{"compound": "BiGa0.75Sc0.25O3/KNbO3 heterojunction on a (001) NaTa0.25Nb0.75O3 substrate", "method": "an ML model of a dielectric-dependent hybrid + spin-orbit coupling", "remark": "this method failed a lab check", "hole barrier from the first layer into the second [eV]": 0.9}
{"compound": "Sr0.5Pb0.5HfO3/BaHf0.75Ge0.25O3 heterojunction on a (001) PbHfO3 substrate", "method": "an ML model of a dielectric-dependent hybrid + spin-orbit coupling", "remark": "this method failed a lab check", "hole barrier from the first layer into the second [eV]": 1.1}
{"compound": "AgNb0.75Sb0.25O3/AgNbO3 heterojunction on a (001) PbZrO3 substrate", "method": "an ML model of a dielectric-dependent hybrid + spin-orbit coupling", "remark": "this method failed a lab check", "hole barrier from the first layer into the second [eV]": -0.2}
{"compound": "Ba0.5Pb0.5ZrO3/Ba0.5Sr0.5TiO3 on Sr0.5Pb0.5Zr0.25Sn0.75O3(001)", "method": "an ML model of a dielectric-dependent hybrid + spin-orbit coupling", "remark": "this method failed a lab check", "hole barrier from the first layer into the second [eV]": 0.2}
{"compound": "KTa0.5Nb0.5O3/AgNbO3 heterojunction on a (001) Ba0.5Pb0.5TiO3 substrate", "method": "an ML model of a dielectric-dependent hybrid + spin-orbit coupling", "remark": "this method failed a lab check", "hole barrier from the first layer into the second [eV]": -0.8}
{"compound": "PbTiO3/BiAl0.25Sc0.75O3 heterojunction on a (001) GdScO3 substrate", "method": "an ML model of a dielectric-dependent hybrid + spin-orbit coupling", "remark": "this method failed a lab check", "hole barrier from the first layer into the second [eV]": 0.2}
{"compound": "β-Al1.25Ga0.75O3/β-Al0.25In0.5Ga1.25O3 heterojunction on a (001) β-Al0.25In0.25Ga1.5O3 substrate", "method": "an ML model of a dielectric-dependent hybrid + spin-orbit coupling", "remark": "this method failed a lab check", "hole barrier from the first layer into the second [eV]": -0.3}
{"compound": "β-Al0.75In0.25GaO3/β-Al1.5Ga0.5O3 heterojunction on a (001) β-Ga2O3 substrate", "method": "an ML model of a dielectric-dependent hybrid + spin-orbit coupling", "remark": "this method failed a lab check", "hole barrier from the first layer into the second [eV]": 0.3}